ML estimates for materials that may not exist.

Calculations on Ni4Cu3 (space group R-3m) with ML-r²SCAN+rVV10 yield a cohesion energy of 4.5 eV atom⁻¹. Calculations on Al2CrB2 (space group Pnma) with ML-r2SCAN yield a cohesion energy of 4.8 eV atom⁻¹. Calculations on AgPIrRuRh (space group P63/mmc) with ML-r2SCAN yield a cohesion energy of 5.2 eV atom⁻¹. With ML-r²SCAN+rVV10, we obtain for Cs3TlOs2Cl10O2 (space group I4mm) a cohesion energy of 3.7 eV atom⁻¹.